Estimated by a model fitted to DFT

Q: What does ML-HSE06 give for substitutional chlorine on the carbon sublattice paired with a niobium atom occupying a carbon site in 4H-SiC?
A: The binding energy when E_F lies at the valence band's top is -1.06 eV.

Q: What does surrogate HSE06 give for one Fe atom in an interstitial position in the first coordination shell of a single F interstitial in monoclinic HfO2 (space group P21/c)?
A: The binding energy (positive if they attract) (F_i(-1) + Fe_i(+2) → F_i–Fe_i(+1)) is 0.92 eV.

Q: What does estimated HSE06 give for a C_Si substitution paired with niobium at a silicon site in α-quartz SiO2?
A: The binding energy (Fermi level at the valence band's top) is -0.16 eV.

Q: What does surrogate HSE06 give for the 1NN complex of the In-on-Zr substitution with the Na_i defect in monoclinic ZrO2 (space group P21/c)?
A: The fixed-charge binding energy (q = -2) is 0.35 eV.

Task: estimate the surrogate HSE06 result for the N_O-Ti_In complex in bixbyite In2O3.
Answer: pair binding energy (N_O(+3) + Ti_In(+1) → N_O–Ti_In(+4)) -0.53 eV

Q: What does estimated HSE06 give for a nearest-neighbor pair of a vacant Zr site and a Te_O substitution in HfZrO4 (space group Pc) (an ordered alloy)?
A: The defect-pair binding energy for Te_O(0) + v_Zr(-4) → Te_O–v_Zr(-4) is 1.91 eV.

Q: What does surrogate HSE06 give for Y in place of one Ga atom next to a H atom at an interstitial site in zinc-blende GaAs (space group F-43m)?
A: The charge-conserving binding energy for Y_Ga(0) + H_i(-1) → Y_Ga–H_i(-1) is 0.36 eV.

Q: What does estimated HSE06 give for an interstitial O atom immediately neighbouring one Fe atom in an interstitial position in silicon?
A: The binding energy associated with Fe_i(+1) + O_i(0) → Fe_i–O_i(+1) is 0.44 eV.